A fitted model's guesses for possibly hypothetical materials (not first-principles results):

With ML-r2SCAN meta-GGA, we obtain for Ca2Sn3Se8 [C2/m] an ε∞ (r2SCAN) of 7.53. With ML-PBEsol+U, we obtain for Y2MgCoO6 [P21/c] an electronic part of the relative permittivity (εel) of 6.58. Calculations on KCu(HCO2)3 [P6322] with ML-r2SCAN+U and HSE06 yield an electronic part of the relative permittivity (εel) of 2.40. With ML-r2SCAN and r2SCAN+rVV10, we obtain for Ag2In2TeSe3 [C2] an electronic part of the relative permittivity (εel) of 8.8. Calculations on Cs2GeF6 [Fm-3m] with ML-r2SCAN meta-GGA yield an electronic part of the relative permittivity (εel) of 2.02. Calculations on U3O7S [Pm] with ML-r2SCAN and r2SCAN+rVV10 yield an electronic part of the relative permittivity (εel) of 6.31. With ML-r2SCAN and r2SCAN+rVV10, we obtain for BaTeS3 [Pnma] an electronic part of the relative permittivity (εel) of 5.88. Calculations on Ti2Zr3O10 [Cmm2] with ML-r2SCAN meta-GGA yield an electronic part of the relative permittivity (εel) of 5.54. Calculations on Sm2O2S [P-3m1] with ML-HSE06 hybrid DFT yield an electronic part of the relative permittivity (εel) of 4.60. With ML-r2SCAN and PBEsol+U, we obtain for Ba3ZnO4 [Pnma] an electronic part of the relative permittivity (εel) of 4.45. With ML-HSE06 hybrid DFT, we obtain for Ca2CdSi4Ge2O15 [P21] an electronic part of the relative permittivity (εel) of 2.82. With ML-HSE06 hybrid DFT, we obtain for CaGa2(P2O7)2 [P-1] an electronic part of the relative permittivity (εel) of 2.69.